Values estimated by a neural network for materials that may not exist (not first-principles results):

## C6F12P2O5S (space group P-1)
ML-r2SCAN+rVV10 results
energy difference between the first and second conduction bands: 0.1 eV

## Ba<sub>6</sub>Cu<sub>4</sub>H<sub>6</sub>C<sub>9</sub>N<sub>8</sub> (space group P4<sub>2</sub>mc, #105)
ML-GW (G₀W₀@r2SCAN) results
estimated min. direct gap (incl. SOC): 3.4 eV

## HfAuRa<sub>3</sub> (space group P6<sub>3</sub>/mmc, #194)
ML-r2SCAN+rVV10 results
reflection dip wavelength λ<sub>dip</sub>: 542 nm

## C<sub>8</sub>H<sub>6</sub>BrF<sub>3</sub>O (space group P-1, #2)
ML-r2SCAN+rVV10 results
energy separation ΔE to the next valence band: 0.03 eV